Estimated by a model fitted to DFT

ML-HSE06 run on quartz (silica) in P3_221, no. 154, niobium–aluminum defect pair (Nb_Si–Al_Si) finished: binding energy for Al_Si (q = 0) + Nb_Si (q = +1) ⇌ (Al_Si–Nb_Si) (q = +1) (isolated defects minus complex) = 0.32 eV
estimated HSE06 run on diamond cubic Si in Fd-3m, Ag on Si's site next to interstitial F finished: binding energy for EF at the VBM (isolated defects minus complex) = 0.6 eV
surrogate HSE06 run on monoclinic hafnium oxide, copper–beryllium defect pair (Cu_i–Be_Hf) finished: binding energy for Be_Hf (q = -2) + Cu_i (q = -1) ⇌ (Be_Hf–Cu_i) (q = -3) (isolated defects minus complex) = 0.76 eV
surrogate HSE06 run on 4H-silicon carbide, antimony–fluorine defect pair (Sb_C–F_C) finished: binding energy for F_C (q = +1) + Sb_C (q = +1) ⇌ (F_C–Sb_C) (q = +2) (isolated defects minus complex) = 0.97 eV
ML-HSE06 run on sapphire (alumina), selenium–chlorine defect pair (Se_O–Cl_O) finished: binding energy for Cl_O (q = +1) + Se_O (q = +3) ⇌ (Cl_O–Se_O) (q = +4) (isolated defects minus complex) = -0.49 eV
estimated HSE06 run on monoclinic gallium oxide, potassium–tantalum defect pair (K_i–Ta_Ga) finished: binding energy for neutral pair from neutral constituents (isolated defects minus complex) = 0.12 eV